Estimates from a network trained on simulations for possibly hypothetical materials (not calculations).

In/c-BN(001)
functional: ML-r2SCAN
areal energy density of the interface: 4.70 J/m2

Zn2TiO4(21-31) slab [No. 148]
functional: ML-r2SCAN
IP: 6.65 eV

Fe3Ni4Ir2Pd8 [No. 23]
functional: ML-r2SCAN
heat of formation: -0.03 eV per atom

CdGa2Se2S2 [No. 5], selenium vacancy, in the growth regime where the defect forms most readily
functional: ML-r2SCAN with HSE06 band edges
remark: further charges may be stable
defect formation energy with EF halfway between the VBM and CBM: 1.76 eV

potassium in molybdenum at 450 K
functional: ML-r2SCAN
GB segregation free energy: -2.31 eV

BaCa3GdZn2Cu2 [No. 123]
functional: ML-r2SCAN
plasma energy: 3.23 eV

CuBTeSe [No. 9], neutral tellurium vacancy, Te-rich regime
functional: ML-r2SCAN+rVV10
E_f: 2.51 eV

AlxGa1−xSb (x = 0.5)/InxAl1−xSb (x = 0.4375) heterojunction, (001) orientation, at the in-plane lattice constant of In0.4375Ga0.5625Sb
functional: ML-HSE06 + spin-orbit coupling
remark: this method failed a lab check
conduction band offset ΔEc (positive if lower in Al0.5Ga0.5Sb): 0.17 eV

Be2CdMgS4 [I-42m], Cr on Cd's site
functional: ML-DD-RSH-CAM
remark: further charges may be stable
ε(0/1+) − Ev: 1.31 eV

La2Sc2AgP5SeO22(0001) slab [No. 164], from the bulk band edges
functional: ML-HSE06
IP: 7.44 eV

amorphous Y11Zn5Se84
functional: ML-r2SCAN
remark: a learned potential made the glass
static dielectric constant: 11.4

Tm2Al3Ru [No. 123], neutral thulium vacancy, Tm-rich regime
functional: ML-r2SCAN
E_f: 2.61 eV